The ML-estimated Debye temperature Θ_D of Cr₀.₂V₂.₈Ga is usually quoted as 480 K.